A fitted model's guesses for possibly hypothetical materials.

crystal  space group  method  remark  result
amorphous Al56Hf44 oxynitride with 21% N  -  ML-r2SCAN+rVV10  a learned potential made the glass  density 6.6 g/cm³
CaYPd2P2 (calcium yttrium palladium phosphide)  P-3m1  ML-DFT-r2SCAN  -  ħω_p 4.2 eV